crystal  symmetry  case  functional  remark  result
NbH$_2$/H-terminated diamond(100) Schottky contact  -  -  ML-r2SCAN meta-GGA  -  specific interfacial energy 1.71 J m-2
Re$_3$Cu$_3$FeScAs$_5$  P$\bar{1}$  -  ML-G₀W₀@HSE06 with spin-orbit coupling  -  estimated VBM–CBM gap 0.50 eV
In$_{0.25}$Al$_{0.75}$As$_{0.1875}$P$_{0.8125}$/InGaAs (In content 25%) heterojunction grown on GaAs(001)  -  -  ML-HSE06 + SOC  this method failed a lab check  band offset CBM(In$_{0.25}$Ga$_{0.75}$As) − CBM(In$_{0.25}$Al$_{0.75}$As$_{0.1875}$P$_{0.8125}$) -0.23 eV
amorphous C71B17Si12 at 2.040 g/cm³  -  -  ML-r2SCAN+rVV10  a learned potential made the glass  energy of formation 0.49 eV per atom
monoclinic InNbO$_4$(110)/cubic ZnGa$_2$O$_4$(100)  -  -  ML-r2SCAN+rVV10 with HSE06 band edges  -  band offset VBM(InNbO$_4$) − VBM(ZnGa$_2$O$_4$) 0.04 eV
R-3 Y6WO12(11-20) on R-3m Ba3V2O8(0001), fit 2  -  -  ML-r2SCAN+rVV10 with HSE06 band edges  -  band offset VBM(Y$_6$WO$_{12}$) − VBM(Ba$_3$V$_2$O$_8$) 1.00 eV
Re$_2$CrSrBaO$_{12}$  P$\bar{1}$  temperature: 300  ML-r2SCAN meta-GGA  -  direction-averaged phonon thermal conductivity of the isotopically pure crystal at 300 K from the Boltzmann transport equation with r2SCAN 0.68 W m-1 K-1
SnHAu  P$\bar{4}$m2  -  ML-HSE06 hybrid DFT  -  estimated VBM–CBM gap 0.00 eV